Surrogate-model predictions

crystal, functional, remark, result
Tl(0001) [P6_3/mmc] on top of Co2Si(100) [Pnma], ML-predicted r²SCAN+rVV10, -, work per unit area to separate the interface into two free surfaces 2.22 J m-2
P63/mmc Hf(10-11) on I4/mmm Y2BiO2(101), ML-predicted r²SCAN+rVV10, -, work per unit area to separate the interface into two free surfaces 2.4 J m-2
C2/m NbTe2(10-1) on P4/nmm PaAs2(001), ML-predicted r²SCAN+rVV10, -, work per unit area to separate the interface into two free surfaces 0.42 J m-2
CoSi2(110) [Fm-3m] on top of Zn2V2O7(021) [C2/m], ML-predicted r²SCAN+rVV10, this method failed a lab check: work of separation, work per unit area to separate the interface into two free surfaces 1.31 J m-2
Fd-3m Ti2C(100) on Pbcn Rh2S3(100), ML-predicted r²SCAN+rVV10, this method failed a lab check: work of separation, work per unit area to separate the interface into two free surfaces 3.48 J m-2
film of Rh(001) on Li3PO4(010), ML-predicted r²SCAN+rVV10, this method failed a lab check: a work of adhesion's change between two substrates, reversible work per unit area to separate the interface into two free surfaces 0.82 J m-2
Pt3Si(10-1) [C2/m] on top of Ba2ZnO3(001) [C2/c], ML-predicted r²SCAN+rVV10, this method failed a lab check: work of separation, work per unit area to separate the interface into two free surfaces 1.93 J m-2
CdSnP2(101) [I-42d] on top of AlNbO4(001) [C2/m], ML-predicted r²SCAN+rVV10, -, work per unit area to separate the interface into two free surfaces 0.38 J m-2